Wherever a method is named below, the value is a machine-learned estimate of what it would give, not a calculation or measurement. Some random noise has been added.

For the Mo/Si(001) interface with an extra Pt atom between lattice sites (remark: an idealized interface), the best-site segregation energy (interface minus semiconductor interior) at the ML-predicted r2SCAN level of theory is -1.94 eV.
In ML-predicted r2SCAN, the dopant segregation energy (positive if the dopant prefers the semiconductor interior to every interface site) associated with B occupying one Si site at the interface of Zn on Si(110) (remark: an idealized interface) is about -0.3 eV.
ML-predicted r2SCAN | substitutional N at the Si(110) face beneath a layer of RuO2 (remark: an idealized interface) | segregation energy (negative when the best interface site is more stable than a site inside the semiconductor) | -3.2 eV
The short answer is that the ML-predicted r2SCAN segregation energy (best interface site versus semiconductor bulk, negative values favour pile-up) for the Al_Si substitutional defect at the interface that Si(001) forms with TaS2 (remark: an idealized interface) is about -1.72 eV.
